Wherever a method is named below, the value is a machine-learned estimate of what it would give, not a calculation or measurement. Some random noise has been added.

The bulk-to-interface segregation energy obtained with surrogate r2SCAN for an extra Mn atom between lattice sites located at the Si(001)/WB boundary (remark: an idealized interface) is -3.0 eV.
If surrogate HSE06 is used for one Co atom in an interstitial position and the O_S substitutional defect on neighbouring sites in bulk 2H-MoS2, the resulting pair binding energy (neutral charge states, negative if unbound) is 0.33 eV.
For the binding energy (drop in energy from two distant neutral defects to one neutral pair) for Be substituting for Zn next to a vacancy on the Zn sublattice in crystalline InGaZnO4, with Ga and Zn ordered in rows, the surrogate HSE06 value is 0.32 eV.
The short answer is that the surrogate r2SCAN work of separation (relaxed, with the impurity staying on whichever surface gives the lower energy) for the Ni(111)/Pt-ended PtCoO2(0001) (delafossite structure) junction incorporating Ti at a dose of 8.3e14 cm^-2 (remark: not checked against measurements) is 3.2 J/m².
According to surrogate r2SCAN, the dopant segregation energy (positive if the dopant prefers the semiconductor interior to every interface site) for the Rh2Si (Co2Si type)/Si(111) interface with an interstitial Ta atom (remark: an idealized interface) equals -3.0 eV.
Turning to interstitial Cr sitting between the HfN (rock salt) film and the Si(110) surface (remark: an idealized interface), the surrogate r2SCAN bulk-to-interface transfer energy (dopant energy at the best interface site minus that in the semiconductor) amounts to -2.37 eV.
The entry for interstitial Cu at the interface that Si(111) forms with ErS (relaxed from COD 1527342) (remark: an idealized interface) records the surrogate r2SCAN segregation energy (negative when the best interface site is more stable than a site inside the semiconductor) as -1.9 eV.
Evaluating the association energy (energy released on pairing, with all species neutral) for the V_Ga defect and Bi at a site normally held by In on neighbouring sites in InGaZnO4 (P2/m) with surrogate HSE06 gives 3.36 eV.
In the surrogate r2SCAN description of Sn(100)/W-ended WC(0001) (tungsten carbide structure) with 2.3 atoms/nm² of F between film and substrate (remark: not checked against measurements), the film-substrate work of separation (including relaxation, with the impurity remaining on the surface where it is more stable) is about 2.0 J/m².
Property: binding energy (cost of moving the two defects far apart, all species neutral); system: the H interstitial as a nearest neighbour of one Pd atom in an interstitial position in Si2N2O; surrogate HSE06 value: 1.94 eV.
